Q: What does ML-r²SCAN give for Y6NiGe2 (P-62m)?
A: The energy of formation is -0.58 eV/atom.